Rough figures, taken from calculations and perturbed at random

formula & case & method & donor level (+1/0) above E$_v$ [eV] \\
\hline
GaN (gallium nitride) & Mn–Li complex (Mn$_{Ga}$–Li$_{i}$) & approximate HSE06 hybrid DFT & 1.21 \\
cubic CaF$_2$ & La–vacancy complex (LaCa–VF) & approximate HSE06 hybrid DFT & 8.11 \\